According to ML-r²SCAN+rVV10 with HSE06 band edges, the BiOBr(001) [P4/nmm]/Ca3BiN(110) [Pm-3m] heterointerface has a valence offset (film less substrate) of -3.55 eV.
According to ML-r2SCAN, the (111) surface plane of Na2BON (#59) has an ionization energy of 3.52 eV.
At the ML-r2SCAN level, the SrGe/ZnO(0001) interface shows an interface energy of -1.45 J/m².
According to ML-HSE06, C16H8I2N2O2 (P21/c) has an estimated band gap of 3.00 eV.
According to ML-r²SCAN+rVV10, the (100) surface plane of Al2SeS2 (#62) has an ionization energy of 6.49 eV.
At the ML-r2SCAN level, ZnAl2CaSr (#44) shows a shear modulus of 27.7 GPa.
According to ML-r²SCAN with HSE06's shift, 66.7TiO2·33.3P2O5 glass (remark: a learned potential made the glass; this method failed a lab check) has an estimated Tauc gap of 4.19 eV.
At the ML-r2SCAN level, PdMgF6 (#148) shows a static dielectric constant of 4.95.